Estimated by a model fitted to DFT

CuAu-I ordered InGaAs2 (space group P-4m2), S on As's site next to Ta on In's site, an ordered alloy | ML-HSE06 | Eb ((S(As)-Ta(In))^+1 from S(As)^+1 + Ta(In)^0, energy cost of separating the pair): 0.25 eV
aluminum nitride, Nb(Al)-O(N) pair | surrogate HSE06 | Eb ((Nb(Al)-O(N))^+2 from Nb(Al)^+1 + O(N)^+1, energy cost of separating the pair): -0.52 eV
HfO2 (space group Pca21), Nb on Hf's site next to interstitial Be | ML-estimated HSE06 | Eb ((Nb(Hf)-Be(i))^-3 from Nb(Hf)^-1 + Be(i)^-2, energy cost of separating the pair): 0.66 eV
θ-Al2O3 (space group C2/m), vacancy of Al next to interstitial Mn | ML-HSE06 | Eb ((v(Al)-Mn(i))^+2 from v(Al)^0 + Mn(i)^+2, energy cost of separating the pair): 4.38 eV
zinc-blende SiGe (space group F-43m), P on Ge's site next to Ru on Ge's site, an ordered alloy | ML-HSE06 | Eb ((P(Ge)-Ru(Ge))^-1 from P(Ge)^+1 + Ru(Ge)^-1 + e⁻, energy cost of separating the pair): 0.44 eV
cadmium telluride, Mo(Cd)-P(Te) pair | ML-HSE06 | Eb (p-type limit, EF = Ev, energy cost of separating the pair): 0.27 eV
HZO (space group Pc), Mg(Zr)-Si(Zr) pair, atomically ordered alloy | surrogate HSE06 | Eb (Fermi level at the host's own trapped hole's level, energy cost of separating the pair): 0.75 eV
zincite (ZnO), B on Zn's site next to Se on O's site | estimated HSE06 | Eb (n-type limit, EF = Ec, energy cost of separating the pair): 0.56 eV